According to ML-DFT (LDA), Y<sub>4</sub>ZrN<sub>5</sub> (space group Immm, #71) has a shear modulus G of 146 GPa.

According to ML-r²SCAN+rVV10, Zn<sub>3</sub>Al<sub>2</sub>S<sub>6</sub> (space group Cm, #8) has a shear modulus G of 31 GPa.

According to ML-DFT (r2SCAN), ScCoSn<sub>4</sub> (space group I4/mcm, #140) has a shear modulus G of 44 GPa.

According to ML-DFT (r2SCAN), Mn<sub>5</sub>Fe<sub>5</sub>Co<sub>5</sub>Ni<sub>5</sub>Hg<sub>6</sub>Ge<sub>10</sub> (space group I-4m2, #119) has a shear modulus G of 38 GPa.

According to ML-DFT (r2SCAN), La<sub>4</sub>ScAg (space group P4/mmm, #123) has a shear modulus G of 18 GPa.

According to ML-r²SCAN+rVV10, CuZn<sub>2</sub>InSe<sub>4</sub> (space group I-4, #82) has a shear modulus G of 26 GPa.

According to ML-DFT (r2SCAN), Nb<sub>3</sub>Nd<sub>4</sub> (space group Cmmm, #65) has a shear modulus G of 21 GPa.

According to ML-DFT (r2SCAN), YbZnSn (space group P63mc) has a shear modulus G of 42 GPa.